Estimates, from a fitted model

For each compound: ML-estimated bandgap [eV]; ML-estimated incompressibility [GPa]
Ge0.18Ca0.82S is 3.0, 61
K0.99Cs0.01SmGeSe4 is 2.2, 23
Ba4W0.85Mo0.15N4Br2 is 2.5, 41
Li2I0.9Br0.1 is 3.7, 18
Li2Cd0.98Zn0.02SnS4 is 2.9, 42
Al5AgTe8 (space group I-42m) is 2.0, 35
In0.11Ga0.89P is 2.2, 80
SnIn2Li2Se6 is 2.1, 28
Ti7K4As2O21 is 3.3, 100
CrGdSrO4 is 3.3, 140
Y1.5Sc0.5O3 is 5.7, 160
Cd3SrS4 is 2.6, 58
Sn2PI3N2 is 2.0, 20
LaMgPO is 2.1, 80
GeS0.4Se0.6 is 1.3, 38
Pt3PO4F3 is 2.1, 74
La2I4.85Cl0.15 is 1.4, 23
BaBiBrO2 is 3.5, 40
Eu0.6Sr2.4Bi4Se9 is 0.71, 43
MnC2Se2N2 is 3.9, 19
caesium tetrachloroaurate (CsAuCl4) is 2.4, 12
CuIn0.32Ga0.68Se2 is 1.4, 62
TaPrSr2S6 is 1.6, 66
CoNbLiO4 (space group Pnma) is 2.6, 120
Li0.9Zn0.1Ge1.94Ga0.06N3 (space group Cmc21) is 3.7, 140
Mg4Sb2I3 is 2.1, 28
ordered Rb0.5Li0.5AlH4 is 5.6, 12
Ag2Ni0.95Fe0.05W2O8 is 2.7, 90
CaPbO3 (space group Pnma) is 2.1, 130
LaSb9Te2Cl4O11 is 2.1, 35
CsCd4Ga5O12 is 2.9, 110
Al0.3B0.7N is 6.0, 270